However they are worded, all statements below give machine-learned estimates of the named method's results, not calculations or measurements. Some random noise has been added.

Question: For bismuth(0001) in contact with molybdenum disilicide-type molybdenum disilicide (101) across an interface containing S impurities at 2.8e14 cm⁻² (remark: not checked against measurements), what is the relaxed separation energy per unit area in ML-estimated DFT (r2SCAN)? Answer: 0.4 J/m2.
For Al-terminated 211 MAX-type Ti$_2$AlC(0001) covered first with a sheet density of 3.4e14 C atoms per cm² and then with nickel monoaluminide (110) (remark: this method has passed no lab check, and failed one on pairs that react), we find the ML-estimated r²SCAN+rVV10 work of separation to be 2.6 J/m2.
The ML-estimated r²SCAN+rVV10 value of the work of separation (relaxed separated slabs minus the joined interface, per unit area, with the impurity on its preferred side) for indium(101) in contact with rock salt-type strontium oxide (001) across an interface containing 3.4e14 Cl atoms per square centimetre (remark: this method failed a lab check: a work of adhesion's change between two substrates) is about 0.9 J/m2.
Going by ML-estimated DFT (r2SCAN), the relaxed separation energy per unit area for the bismuth(0001)/indium oxide (110) (bixbyite type) stack with a sheet density of 2.1e14 C atoms per cm² between the layers (remark: not checked against measurements) should be about 0.3 J/m2.
We consider the ruthenium(0001)/MnP-type iridium monosilicide (011) interface after the addition of 8.3e14 atoms/cm² of N (remark: not checked against measurements), for which the ML-estimated DFT (r2SCAN) work of separation is about 1.9 J/m2.
The relaxed separation work (lower of the values for leaving the impurity on the film or on the substrate) for a film of tin(100) on rock salt-type titanium nitride (001) with 4.5e14 C atoms per square centimetre at the interface (remark: not checked against measurements), according to ML-estimated DFT (r2SCAN), is about 0.4 J/m2.
ML-estimated r²SCAN+rVV10 | a layer of antimony(0001) on a substrate of alumina(0001) (corundum type) with an amount of P equivalent to 1.33 ML sandwiched between them (remark: this method failed a lab check: a work of adhesion's change between two substrates) | interfacial work of separation (both surfaces relaxed, impurity retained by the one that binds it more strongly) | about 0.39 J/m2
The entry for an interface holding F at 4.6 atoms per nm² between palladium(001) and delafossite-type PtCoO$_2$(11$\bar{2}$0) (remark: not checked against measurements) records the ML-estimated DFT (r2SCAN) work of separation after relaxation as about 1.3 J/m2.
The short answer is that the ML-estimated DFT (r2SCAN) interfacial work of separation (both surfaces relaxed, impurity retained by the one that binds it more strongly) for a film of antimony(0001) on rock salt-type sodium chloride (001) with 5.6 atoms/nm² of C at the interface (remark: not checked against measurements) is 0.2 J/m2.
Based on ML-estimated DFT (r2SCAN), the interfacial work of separation (both surfaces relaxed, impurity retained by the one that binds it more strongly) for palladium(001) on Sr-terminated orthorhombic perovskite-type strontium stannate (010) with 3.1 Zr atoms per square nanometre trapped beneath the film (remark: not checked against measurements) is estimated at 1.57 J/m2.
The separation energy per unit area (after relaxation, impurity kept on the side that minimizes the energy) for an interface holding 0.19 ML of F between copper(001) and Fe2P-type palladium silicide (11$\bar{2}$1) (remark: not checked against measurements), according to ML-estimated DFT (r2SCAN), is 1.51 J/m2.
Going by ML-estimated DFT (r2SCAN), the relaxed work of separation for silver(001) deposited over S at an areal density of 12.4 nm^-2 on rock salt-type zirconium nitride (001) (remark: not checked against measurements) should be 0.7 J/m2.
As for copper(001) deposited over C at a coverage of 1/3 ML on pseudobrookite-type tantalum(V) nitride (110) (remark: not checked against measurements), the work of adhesion (energy per area to part the interface into relaxed surfaces, leaving the impurity where the energy is lower) with ML-estimated DFT (r2SCAN) comes out at about 1.08 J/m2.
